Q: What does ML-r²SCAN+rVV10 with HSE06 band edges give for R-3m GaGeTe(0001) grown on F-43m ZnS(110)?
A: The valence band offset of the film with respect to the substrate is 2.1 eV.

Q: What does ML-r²SCAN+rVV10 with HSE06 band edges give for Fm-3m NaBr(110) on I4/mmm Cs2HgO2(001)?
A: The valence band offset of the film with respect to the substrate is -2.0 eV.

Task: estimate the ML-r²SCAN+rVV10 with HSE06 band edges result for Fdd2 Ag2O3(110) grown on C2/c CaAl4O7(100).
Answer: valence band offset of the film with respect to the substrate 0.0 eV

Task: estimate the ML-r²SCAN+rVV10 with HSE06 band edges result for Fm-3m BaF2(111) grown on P-3m1 Nd2O3(0001) (remark: 4f levels left out).
Answer: valence band offset of the film with respect to the substrate -3.1 eV

Task: estimate the ML-r²SCAN+rVV10 with HSE06 band edges result for F-43m ZnSe(111)A grown on P63/mmc WSe2(0001).
Answer: valence band offset of the film with respect to the substrate 0.0 eV

Task: estimate the ML-r²SCAN+rVV10 with HSE06 band edges result for F-43m BP(100) grown on R-3 MgTiO3(10-14), lattice match 3.
Answer: valence band offset of the film with respect to the substrate 4.0 eV

Q: What does ML-r²SCAN+rVV10 with HSE06 band edges give for Pa-3 FeS2(100) grown on P4/nmm BaHI(001)?
A: The valence band offset of the film with respect to the substrate is 0.2 eV.

Q: What does ML-r²SCAN+rVV10 with HSE06 band edges give for Fm-3m RbF(100) grown on P-62m NaO(10-10)?
A: The valence band offset of the film with respect to the substrate is -3.6 eV.

Task: estimate the ML-r²SCAN+rVV10 with HSE06 band edges result for Fm-3m SrO(100) on Aea2 Si2CN4(100), fit 2.
Answer: valence band offset of the film with respect to the substrate -0.3 eV

Task: estimate the ML-r²SCAN+rVV10 with HSE06 band edges result for P312 SrGeTeO6(0001) grown on Pmn21 Cu3AsS4(110).
Answer: valence band offset of the film with respect to the substrate -1.5 eV

Q: What does ML-r²SCAN+rVV10 with HSE06 band edges give for Fm-3m GeTe(100) grown on R-3c LaAlO3(01-12), lattice match 3?
A: The valence band offset of the film with respect to the substrate is 3.0 eV.

Q: What does ML-r²SCAN+rVV10 with HSE06 band edges give for Fm-3m LiI(100) grown on I-42d CuInS2(110)?
A: The valence band offset of the film with respect to the substrate is -1.0 eV.

Q: What does ML-r²SCAN+rVV10 with HSE06 band edges give for P42/nmc ZrO2(100) grown on I-42d CuGaS2(103)?
A: The valence band offset of the film with respect to the substrate is -3.1 eV.

Task: estimate the ML-r²SCAN+rVV10 with HSE06 band edges result for Fm-3m SrSe(100) grown on P63/mmc WSe2(0001).
Answer: valence band offset of the film with respect to the substrate 0.1 eV

Task: estimate the ML-r²SCAN+rVV10 with HSE06 band edges result for Pm-3m KMgF3(100) grown on Pnma LaBO3(101).
Answer: valence band offset of the film with respect to the substrate -2.4 eV

Task: estimate the ML-r²SCAN+rVV10 with HSE06 band edges result for P63mc PbI2(0001) [4H polytype] grown on P3221 SiO2(10-11), lattice match 2.
Answer: valence band offset of the film with respect to the substrate 3.1 eV